All results below come from a machine-learned surrogate that estimates what the named method would give; none is a calculation or measurement. Some random noise has been added.

For the nearest-neighbour pair of C at a site normally held by Si and B at an interstitial site in SiGe (F-43m) (remark: all defects neutral), we find the ML-HSE06 defect-defect binding energy to be about 2.1 eV.
For an interstitial N atom in the interfacial region of Rh/Si(111) (remark: an idealized interface), the ML-r2SCAN energy of segregation (dopant at the optimal interface site minus dopant in the semiconductor) is about -2.1 eV.
[ML-HSE06] The binding energy (separated minus paired, all defects neutral) for a pair of adjacent defects in Si3N4 (P63/m) comprising the S_N substitutional defect and an extra Hf atom between lattice sites is about 0.0 eV.
Using ML-r2SCAN, we find that the relaxed work of separation for Al(001) on Ga2O3(010) (β-gallia structure) with 13.1 C atoms per square nanometre between them (remark: not checked against measurements) is 1.69 J/m2.
Applied to one Fe atom in an interstitial position held at a single In2V defect in germanium, ML-HSE06 gives the trapping energy (energy released when the neutral cluster binds one more neutral interstitial) as 1.6 eV.
The ML-HSE06 number for the pair binding energy (neutral charge states, negative if unbound) of a defect pair in zinc-blende InP with the O_i defect next to the S-on-P substitution is 0.8 eV.
Estimated segregation energy (dopant energy at the best interface site minus that inside the semiconductor) for one Cu atom in an interstitial position located at the Si(001)/amorphous In0.9P0.1O1.6 boundary (remark: an idealized interface; a learned potential made the glass) (ML-r2SCAN): about -0.4 eV.
The binding energy (energy released when two neutral defects form a neutral pair) for a single Au atom replacing Si and the Co_i defect on neighbouring sites in Si (Fd-3m), according to ML-HSE06, is about 1.7 eV.
Result for Sc on the Ce sublattice as a nearest neighbour of the Nb_i defect in fluorite CeO2, ML-HSE06 level, defect binding energy (pair and separate parts all uncharged, positive means bound): 1.7 eV.
Our ML-HSE06 estimate of the defect binding energy (pair and separate parts all uncharged, positive means bound) for the Na_i defect and Pd at an interstitial site on neighbouring sites in polar orthorhombic HfO2 is about 1.69 eV.
